Machine-learning estimates, not calculations

Calculations on P on Hf's site next to Re on Hf's site in monoclinic HfO2 [P21/c] with surrogate HSE06 (remark: shallow levels aren't counted) yield an energy of the -1/-2 transition above the valence band top of 4.8 eV.
With estimated HSE06, we obtain for a nearest-neighbor pair of substitutional Zn on the Zr sublattice and In in place of one Zr atom in baddeleyite (ZrO2) (remark: shallow levels aren't counted) a ε(+1/0) referenced to the valence band edge of 0.44 eV.
Calculations on a Mo_La substitution next to substitutional Sr on the La sublattice in hexagonal La2O3 [P-3m1] with ML-estimated HSE06 (remark: shallow levels aren't counted) yield a ε(+1/0) − E_V of 2.59 eV.
Calculations on a complex of a single Br atom replacing O and Ca on the Al sublattice at nearest-neighbour separation in θ-Al2O3 with surrogate HSE06 (remark: shallow levels aren't counted) yield a thermodynamic charge transition level (+2/+1) from the valence band of 0.47 eV.
With estimated HSE06, we obtain for Ba in place of one La atom paired with a Mn_Al substitution in rhombohedral LaAlO3 [R-3c] (remark: shallow levels aren't counted) a E(+1/0) − E_VBM of 0.94 eV.
Calculations on Ag substituting for Ge next to Te on the O site in quartz-type GeO2 with estimated HSE06 (remark: shallow levels aren't counted) yield a +2/+1 thermodynamic level (from VBM) of 1.65 eV.
With ML-predicted HSE06, we obtain for the O_As-Li_i complex in zinc-blende GaAs [F-43m] (remark: shallow levels aren't counted) a ε(+2/0) − E_V of 0.46 eV.
Calculations on Bi substituting for C and a vacancy left by a missing C atom side by side in β-SiC with surrogate HSE06 (remark: shallow levels aren't counted) yield a E(+2/+1) − E_VBM of 1.21 eV.
With ML-predicted HSE06, we obtain for a complex of Mo replacing a Sc atom and Ti substituting for Sc in bixbyite Sc2O3 (remark: shallow levels aren't counted) a transition level for 0/-1 relative to the VBM of 4.88 eV.
With estimated HSE06, we obtain for a single Cl interstitial immediately neighbouring H at an interstitial site in α-GaN (remark: shallow levels aren't counted) a thermodynamic +1/0 level above the valence band of 1.83 eV.
Calculations on interstitial Fe beside Zn substituting for Ga in zinc-blende GaSb with ML-predicted HSE06 (remark: shallow levels aren't counted) yield a transition level above valence band (+1/0) of 0.03 eV.
With estimated HSE06, we obtain for the Zn_C-H_i pair in diamond (C) (remark: shallow levels aren't counted) a transition level above valence band (0/-1) of 1.52 eV.
Calculations on Ag on Be's site next to interstitial H in bromellite (BeO) with ML-HSE06 (remark: shallow levels aren't counted) yield a thermodynamic +2/+1 level above the valence band of 0.16 eV.
Calculations on a nearest-neighbor pair of interstitial Ga and K at a Ga site in beta-Ga2O3 with ML-HSE06 (remark: shallow levels aren't counted) yield a +2/+1 ionization level above the VBM of 0.73 eV.
With estimated HSE06, we obtain for one N atom in place of a host S atom and one Mg atom in place of a host Mo atom on neighbouring sites in bulk 2H-MoS2 (remark: shallow levels aren't counted) a thermodynamic charge transition level (-2/-3) from the valence band of 1.19 eV.
With surrogate HSE06, we obtain for the nearest-neighbour pair of the Na_Si substitutional defect and an extra Cu atom between lattice sites in low quartz (SiO2) (remark: shallow levels aren't counted) a location of ε(+3/+2) above the valence band edge of 0.01 eV.
Calculations on the Re_Zn-W_In complex in InGaZnO4 [P2/m] (an ordered alloy) with ML-HSE06 (remark: shallow levels aren't counted) yield a transition level above valence band (+5/+4) of 1.36 eV.
With ML-predicted HSE06, we obtain for a nearest-neighbor pair of a H atom at an interstitial site and a Sb_Si substitution in SiGe, ordered as zinc blende (the real alloy is random) (remark: shallow levels aren't counted) a position of the +2/0 level above the VBM of 0.06 eV.
Calculations on the Au-on-Si substitution and an extra Co atom between lattice sites side by side in Si-I with ML-estimated HSE06 (remark: shallow levels aren't counted) yield a thermodynamic charge transition level (0/-1) from the valence band of 0.76 eV.
Calculations on the 1NN complex of C on the O sublattice with one Ca atom in place of a host In atom in bixbyite In2O3 with ML-predicted HSE06 (remark: shallow levels aren't counted) yield a ε(+3/+1) above the valence band maximum of 2.58 eV.
Calculations on substitutional Cd on the Zr sublattice paired with Si replacing an O atom in HfZrO4 [Pc] (an ordered alloy) with surrogate HSE06 (remark: shallow levels aren't counted) yield a ε(-2/-4) referenced to the valence band edge of 3.87 eV.
Calculations on Ti on the Mg site adjacent to vanadium in an interstitial position in rock-salt MgO with ML-predicted HSE06 hybrid DFT (remark: shallow levels aren't counted) yield an E(0/−) - E$_{VBM}$ of 6.29 eV.
Calculations on a nearest-neighbor pair of Zr at a Ga site and a Ge_Ga substitution in zinc-blende GaP with ML-HSE06 (remark: shallow levels aren't counted) yield a transition level above valence band (+1/0) of 1.77 eV.
With ML-predicted HSE06, we obtain for O substituting for N immediately neighbouring Sn substituting for Si in orthorhombic Si2N2O (remark: shallow levels aren't counted) a transition level above valence band (+1/-1) of 3.2 eV.
Calculations on the 1NN complex of a single Au atom replacing Ge with Ga substituting for Ge in diamond-cubic Ge [Fd-3m] with ML-HSE06 (remark: shallow levels aren't counted) yield a ε(+1/0) above the valence band maximum of 0 eV.
Calculations on the Sn_Zn-V_Zn pair in zinc-blende ZnSe with ML-predicted HSE06 (remark: shallow levels aren't counted) yield a transition level above valence band (0/-2) of 2.26 eV.
Calculations on the first-neighbour pair formed by the Mo-on-B substitution and a single Li interstitial in h-BN with ML-predicted HSE06 (remark: shallow levels aren't counted) yield a +3/+2 thermodynamic level (from VBM) of 0.52 eV.
Calculations on As on Al's site next to interstitial Fe in wurtzite AlN with ML-estimated HSE06 (remark: shallow levels aren't counted) yield a ε(+1/0) − E_V of 3.4 eV.
With ML-predicted HSE06, we obtain for zinc in place of one calcium atom beside an oxygen atom occupying a fluorine site in alpha-CaF2 (remark: shallow levels aren't counted) a (0/-1) level measured from the valence band maximum of 4.06 eV.